Surrogate-model predictions

When P6_3mc Ru7B3(10-10)/I4_1md NbAs(103) is calculated with surrogate r2SCAN+rVV10, the work of separation is 3.08 J/m².